Neural-network predictions (not simulated directly).

ML-r2SCAN+U and PBEsol+U run on bismuth nickel manganese oxide [C2/c] finished: strongest infrared line = 369 cm-1
ML-r2SCAN+rVV10 and r2SCAN run on Ba4Ca2Zn3As6 [C2/c] finished: strongest infrared line = 159 cm-1
ML-r2SCAN meta-GGA run on Ca2MgO3 [Pnma] finished: strongest infrared line = 332 cm-1
ML-r2SCAN meta-GGA run on MgSi2B2O8 [P-1] finished: strongest infrared line = 907 cm-1
ML-r2SCAN meta-GGA run on Y2In2C2Cl3F [P321] finished: strongest infrared line = 600 cm-1
ML-r2SCAN+rVV10 and r2SCAN run on Cs2ZnHg2Br8 [P-1] finished: strongest infrared line = 199 cm-1
ML-r2SCAN+rVV10 and HSE06 run on Mn4GeSeS12 [I-42m] finished: strongest infrared line = 336 cm-1
ML-r2SCAN+rVV10 and r2SCAN run on RbScS2 [R-3m] finished: strongest infrared line = 216 cm-1